Estimated by a model fitted to DFT

## Im-3m Fe(100) on P-3m1 AgScSe2(0001)
ML-estimated r2SCAN+rVV10 results
remark: this method failed a lab check: work of separation
work per unit area to separate the interface into two free surfaces: 1.3 J/m2

## Cs$_2$S(100)/GaP(100) junction
ML-estimated r2SCAN+rVV10 results
work per unit area to separate the interface into two free surfaces: 0.76 J/m2

## Li(110)/C54-type TiSi$_2$(010)
ML-estimated r2SCAN+rVV10 results
remark: this method has passed no lab check, and failed one on pairs that react
reversible work per unit area to separate the interface into two free surfaces: 1.84 J/m2

## Ni(111)/MgTiO$_3$(10$\bar{1}$4)
ML-estimated r2SCAN+rVV10 results
remark: this method failed a lab check: a work of adhesion's change between two substrates
reversible work per unit area to separate the interface into two free surfaces: 1.28 J/m2

## I41/a SrZnF4(001) on I41/amd TiO2(112)
ML-estimated r2SCAN+rVV10 results
work per unit area to separate the interface into two free surfaces: 1.48 J/m2

## SrAg$_5$(10$\bar{1}$0)/AlB$_2$(10$\bar{1}$1) junction
ML-estimated r2SCAN+rVV10 results
work per unit area to separate the interface into two free surfaces: 1.77 J/m2

## Ir(110)/Fe$_2$O$_3$(01$\bar{1}$2) junction
ML-estimated r2SCAN+rVV10 results
remark: this method failed a lab check: work of separation
work per unit area to separate the interface into two free surfaces: 2.25 J/m2

## Ti$_8$C$_5$(01$\bar{1}$2)/TiS$_2$(0001) junction
ML-estimated r2SCAN+rVV10 results
remark: this method failed a lab check: work of separation
work per unit area to separate the interface into two free surfaces: 1.98 J/m2

## MgF$_2$(100)/PtO$_2$(100) junction
ML-estimated r2SCAN+rVV10 results
work per unit area to separate the interface into two free surfaces: 2.45 J/m2

## MnPt(101)/NaCl(100) junction
ML-estimated r2SCAN+rVV10 results
remark: this method failed a lab check: work of separation
work per unit area to separate the interface into two free surfaces: 0.43 J/m2

## ZnCN$_2$(110)/InF$_3$(0001) junction
ML-estimated r2SCAN+rVV10 results
work per unit area to separate the interface into two free surfaces: 0.48 J/m2

## Fm-3m Au(111) on P-3m1 ZrTe2(0001)
ML-estimated r2SCAN+rVV10 results
work per unit area to separate the interface into two free surfaces: 0.78 J/m2